Output of a DFT surrogate for materials that may not exist

Q: What does ML-r2SCAN+rVV10 give for monolayer PtTe2 on ZrSiSe?
A: The rigid work of separation is 0.3 J m⁻².

Task: estimate the ML-r2SCAN+rVV10 result for monolayer BiOBr on ZrTe2.
Answer: rigid work of separation 0.2 J m⁻²

Task: estimate the ML-r2SCAN+rVV10 result for 1L HfSe$_{2}$/Ru(0001).
Answer: rigid work of separation 1.4 J m⁻²

Task: estimate the ML-r2SCAN+rVV10 result for 1L antimonene/Ti(10-10).
Answer: rigid work of separation 5.0 J m⁻²

Q: What does ML-r2SCAN+rVV10 give for 1L ZrS$_{3}$/Au(100)?
A: The rigid work of separation is 0.6 J m⁻².

Task: estimate the ML-r2SCAN+rVV10 result for 1L PtS$_{2}$/Os(10-10).
Answer: rigid work of separation 3.0 J m⁻²

Task: estimate the ML-r2SCAN+rVV10 result for monolayer GaS on Ti2CCl2.
Answer: rigid work of separation 0.2 J m⁻²

Task: estimate the ML-r2SCAN+rVV10 result for monolayer Bi2Te3 on Ta(111).
Answer: rigid work of separation 4.2 J m⁻²